Estimates for ideal, clean interfaces

{"compound": "Pm-3m PrMg(100)/P4/nmm LaSF(101) interface", "method": "estimated r2SCAN+rVV10", "remark": "this method failed a lab check: work of separation", "ideal work of separation (W_sep) [J/m^2]": 1.74}
{"compound": "P63/mmc C(0001)/Pm-3n Nb3Sn(111) interface", "method": "estimated r2SCAN+rVV10", "ideal work of separation (W_sep) [J/m^2]": 1}
{"compound": "Fm-3m YSb(100) on Pnnm RuSb2(110)", "method": "estimated r2SCAN+rVV10", "remark": "this method failed a lab check: work of separation", "ideal work of separation (W_sep) [J/m^2]": 0.79}
{"compound": "F-43m SiGe(110)/Fdd2 Au2O3(010) interface", "method": "estimated r2SCAN+rVV10", "ideal work of separation (W_sep) [J/m^2]": 3.91}
{"compound": "P6422 TaSi2(0001) on P4/mcc NbTe4(111)", "method": "estimated r2SCAN+rVV10", "ideal work of separation (W_sep) [J/m^2]": 1.7}
{"compound": "R-3m Bi(01-15) on C2/m Ni3Sn4(20-1)", "method": "estimated r2SCAN+rVV10", "ideal work of separation (W_sep) [J/m^2]": 1.21}
{"compound": "Pnma PtGe(101) on Fm-3m Ag(100)", "method": "estimated r2SCAN+rVV10", "ideal work of separation (W_sep) [J/m^2]": 2.07}
{"compound": "P-6m2 MoP(0001)/Pm-3m CuAu3(100) interface", "method": "estimated r2SCAN+rVV10", "ideal work of separation (W_sep) [J/m^2]": 4.02}